# Estimates from a network trained on simulations for possibly hypothetical materials (not calculations)

Q: What does ML-r2SCAN+rVV10 with HSE06 band edges give for orthorhombic LiB3O5(100) on orthorhombic YAlO3(100)?
A: The valence band offset Ev(LiB3O5) − Ev(YAlO3) is -0.66 eV.

Task: estimate the ML-r2SCAN+rVV10 with HSE06 band edges result for monoclinic NdB3O6(10-1) on hexagonal MgO(10-10) (remark: 4f levels left out).
Answer: valence band offset Ev(NdB3O6) − Ev(MgO) -0.42 eV

Task: estimate the ML-r2SCAN+rVV10 with HSE06 band edges result for trigonal Cs2PtC2(10-10) on cubic NaI(110), coincidence cell 3.
Answer: valence band offset Ev(Cs2PtC2) − Ev(NaI) 3.92 eV

Q: What does ML-r2SCAN+rVV10 with HSE06 band edges give for trigonal HfS2(0001) on orthorhombic PbBr2(001)?
A: The valence band offset Ev(HfS2) − Ev(PbBr2) is -0.10 eV.

Task: estimate the ML-r2SCAN+rVV10 with HSE06 band edges result for cubic CdTe(111)B on tetragonal NiF2(110).
Answer: valence band offset Ev(CdTe) − Ev(NiF2) 3.11 eV

Q: What does ML-r2SCAN+rVV10 with HSE06 band edges give for InSe(0001) (P63/mmc) on tetragonal NdOBr(001) (remark: 4f levels left out)?
A: The valence band offset Ev(InSe) − Ev(NdOBr) is 2.07 eV.

Task: estimate the ML-r2SCAN+rVV10 with HSE06 band edges result for cubic ZnTe(110) on cubic K2S(110).
Answer: valence band offset Ev(ZnTe) − Ev(K2S) 1.55 eV

Task: estimate the ML-r2SCAN+rVV10 with HSE06 band edges result for I-42d ZnGeP2(110) on F-43m ZnTe(100).
Answer: valence band offset Ev(ZnGeP2) − Ev(ZnTe) -0.15 eV

Task: estimate the ML-r2SCAN+rVV10 with HSE06 band edges result for orthorhombic GeSe(100) on tetragonal HfSiO4(100).
Answer: valence band offset Ev(GeSe) − Ev(HfSiO4) 4.18 eV

Q: What does ML-r2SCAN+rVV10 with HSE06 band edges give for cubic CdSe(100) on cubic AlAs(110), coincidence cell 2?
A: The valence band offset Ev(CdSe) − Ev(AlAs) is -0.32 eV.

Task: estimate the ML-r2SCAN+rVV10 with HSE06 band edges result for I4/mcm TlInTe2(100) on Ibam Ba2ZnSb2(011).
Answer: valence band offset Ev(TlInTe2) − Ev(Ba2ZnSb2) -0.86 eV

Task: estimate the ML-r2SCAN+rVV10 with HSE06 band edges result for cubic Lu2O3(100) on rhombohedral RbTmO2(10-14) (remark: 4f levels left out).
Answer: valence band offset Ev(Lu2O3) − Ev(RbTmO2) -0.50 eV

Q: What does ML-r2SCAN+rVV10 with HSE06 band edges give for cubic NaF(100) on orthorhombic InS(101)?
A: The valence band offset Ev(NaF) − Ev(InS) is -4.38 eV.

Q: What does ML-r2SCAN+rVV10 with HSE06 band edges give for rhombohedral InSe(0001) on SnSe(100) (Pnma), coincidence cell 2?
A: The valence band offset Ev(InSe) − Ev(SnSe) is -0.94 eV.

Q: What does ML-r2SCAN+rVV10 with HSE06 band edges give for tetragonal Bi2MgO6(110) on cubic InP(110)?
A: The valence band offset Ev(Bi2MgO6) − Ev(InP) is -1.35 eV.

Q: What does ML-r2SCAN+rVV10 with HSE06 band edges give for trigonal SrMg2As2(0001) on rhombohedral AlF3(10-14)?
A: The valence band offset Ev(SrMg2As2) − Ev(AlF3) is 7.04 eV.